These calculated values have been blurred a little, so none is exact.

For a vertical LaOCl/SnSe₂ heterostructure of monolayers (remark: this method failed a lab check: barrier for holes), approximate r2SCAN+rVV10 with HSE06 band edges gives the Ev(SnSe₂) - Ev(LaOCl) as about 1.9 eV.
The Ev(BiITe) - Ev(SnS) for a vertical SnS/BiITe heterostructure of monolayers (remark: this method failed a lab check: barrier for holes), according to approximate r2SCAN+rVV10 with HSE06 band edges, is about -0.68 eV.
Approximate r2SCAN+rVV10 with HSE06 band edges | a vertical LaOBr/GeI₂ heterostructure of monolayers (remark: this method failed a lab check: barrier for holes) | Ev(GeI₂) - Ev(LaOBr) | 1.9 eV
In the approximate r2SCAN+rVV10 with HSE06 band edges description of a vertical SnSe₂/MgAl₂S₄ heterostructure of monolayers (remark: this method failed a lab check: barrier for holes), the Ev(MgAl₂S₄) - Ev(SnSe₂) is about 0.5 eV.
Question: For a vertical CdCl₂/HfS₂ heterostructure of monolayers (remark: this method failed a lab check: barrier for holes), what is the Ev(HfS₂) - Ev(CdCl₂) in approximate r2SCAN+rVV10 with HSE06 band edges? Answer: 2.2 eV.
With the approximate r2SCAN+rVV10 with HSE06 band edges functional, the Ev(MoSe₂) - Ev(Mo₀.₅W₀.₅Te₂) for a vertical Mo₀.₅W₀.₅Te₂/MoSe₂ heterostructure of monolayers (remark: this method failed a lab check: barrier for holes) works out to about -1.13 eV.
Applied to a vertical In2Se3-tet/MgAl₂Se₄ heterostructure of monolayers (remark: this method failed a lab check: barrier for holes), approximate r2SCAN+rVV10 with HSE06 band edges gives the Ev(MgAl₂Se₄) - Ev(In₂Se₃-tet) as about 0.32 eV.
In approximate r2SCAN+rVV10 with HSE06 band edges, the Ev(phosphorene) - Ev(HfNI) associated with a vertical HfNI/phosphorene heterostructure of monolayers (remark: this method failed a lab check: barrier for holes) is -0.26 eV.
If you need the Ev(MoTe₂) - Ev(SnS₂) for SnS2 on MoTe2 (remark: unreliable, as it has next to no gap; this method failed a lab check: barrier for holes), approximate r2SCAN+rVV10 with HSE06 band edges gives 2.31 eV.
Within approximate r2SCAN+rVV10 with HSE06 band edges, the Ev(ZrSSe) - Ev(YOBr) for a vertical YOBr/ZrSSe heterostructure of monolayers (remark: this method failed a lab check: barrier for holes) comes to 1.62 eV.
Here the Ev(MoSi₂N₄) - Ev(WSi₂N₄) for a vertical WSi₂N₄/MoSi₂N₄ heterostructure of monolayers (remark: this method failed a lab check: barrier for holes) is given by approximate r2SCAN+rVV10 with HSE06 band edges as -0.49 eV.
The Ev(WS₂) - Ev(WSSe) obtained with approximate r2SCAN+rVV10 with HSE06 band edges for a vertical WSSe/WS₂ heterostructure of monolayers (remark: this method failed a lab check: barrier for holes) is -0.8 eV.
Q: What is the approximate r2SCAN+rVV10 with HSE06 band edges Ev(MoTeSe) - Ev(MoSeS) for a vertical MoSeS/MoTeSe heterostructure of monolayers (remark: this method failed a lab check: barrier for holes)? A: about 0.92 eV.
